ferroelectric orthorhombic hafnia, native O interstitial (O<sub>i</sub>) by ML-r2SCAN with HSE06 band edges (remark: further charges may be stable) -> ε(0/1+) − E<sub>v</sub> 0.86 eV
CdMg3Se4 (space group P-43m), neutral Mg vacancy, Mg-rich by ML-r²SCAN -> defect formation enthalpy ΔH<sub>f</sub> 5.69 eV